* TcIrSi3 (Pna2_1, #33), Ir interstitial: ML-HSE06 (remark: further charges may be stable) ε(0/+1) − Ev 0.63 eV
* HgBe7Se8 (I-42m, #121), Se interstitial: ML-HSE06 (remark: further charges may be stable) ε(0/+1) − Ev 0.49 eV
* Al5C3N (P6_3mc, #186), O atom occupying a N lattice site: ML-r2SCAN with HSE06 band edges (remark: further charges may be stable) ε(0/+1) − Ev 1.64 eV
* CaMgS2 (I4_1/amd, #141), antisite Ca on the Mg sublattice: ML-r2SCAN+rVV10 with HSE06 band edges (remark: further charges may be stable) ε(0/+1) − Ev 0.01 eV
* Na2Li2LaYP8 (P-31c, #163), vacant P site: ML-r2SCAN with HSE06 band edges (remark: further charges may be stable) ε(0/+1) − Ev 1.50 eV
* MgSO4 (Cmcm, #63), Al atom occupying a Mg lattice site: ML-HSE06 (remark: further charges may be stable) ε(0/+1) − Ev 5.29 eV
* C6H3O4N2Cl (C2/c, #15), O interstitial: ML-HSE06 (remark: further charges may be stable) ε(0/+1) − Ev 0.52 eV
* ordered Mg0.5Zn0.5Se (P-4m2, #115), Al atom occupying a Zn lattice site: ML-r2SCAN+rVV10 with HSE06 band edges (remark: further charges may be stable) ε(0/+1) − Ev 2.92 eV
* RbCd(NO2)3 (R3, #146), O interstitial: ML-r2SCAN with HSE06 band edges (remark: further charges may be stable) ε(0/+1) − Ev 0.46 eV
* TiGeO4 (Cmmm, #65), Sb atom occupying a Ge lattice site: ML-DD-RSH-CAM (remark: further charges may be stable) ε(0/+1) − Ev 3.57 eV
* GdTaO4 (C2/c, #15), antisite Ta on the Gd sublattice: ML-DD-RSH-CAM (remark: further charges may be stable) ε(0/+1) − Ev 5.69 eV
* Ba3BiO5 (C2, #5), vacant O site: ML-r2SCAN with HSE06 band edges (remark: further charges may be stable) ε(0/+1) − Ev 0.66 eV
* La10Bi8O27 (P1, #1), vacant O site: ML-r2SCAN with HSE06 band edges (remark: further charges may be stable) ε(0/+1) − Ev 2.08 eV
* Fe2MgO4 (I4_1/a, #88), vacant Fe site: ML-HSE06 (remark: further charges may be stable) ε(0/+1) − Ev 0.81 eV
* CsInSb4 (C2, #5), vacant Cs site: ML-HSE06 (remark: further charges may be stable) ε(0/+1) − Ev 0.09 eV
* SrCaMgAs2 (Cmc2_1, #36), vacant Ca site: ML-HSE06 (remark: further charges may be stable) ε(0/+1) − Ev 0.09 eV